Crystal  Space group  System  Functional  Remark  Result
Pm-3m KZnF3(110) on Cmcm BaZnOS(010)  -  -  ML-r2SCAN+rVV10  -  interface dipole 0.2 eV
BeZnSi$_{2}$  Fd$\bar{3}$m  -  ML-DFT (r2SCAN)  -  interband ε2 (3 eV) 21
BaHgSe$_{2}$  R$\bar{3}$m  -  ML-r2SCAN with spin–orbit coupling  -  valence spin splitting coefficient α 0.000 eV Å
BiV$_{2}$FeO$_{6}$  R3  absolute temperature 300 K  ML-r2SCAN+U  -  isochoric heat capacity 2.8 MJ/(m³ K)
Ba$_{2}$RhPdAl$_{6}$  R$\bar{3}$m  -  ML-DFT (r2SCAN)  -  reflectance (650 nm) 51 %
Mn$_{3}$Se$_{2}$S  Cmc2$_{1}$  -  ML-r2SCAN+rVV10  -  predicted least direct gap with spin-orbit coupling 2.0 eV
Gd$_{6}$Nd$_{23}$C  Fm$\bar{3}$m  -  ML-DFT (r2SCAN)  4f moments left out  log moment slope with log volume 0.3
RbTbS2  R-3m  -  ML-r2SCAN+rVV10  -  vibrational free energy (50 K) 29 meV/atom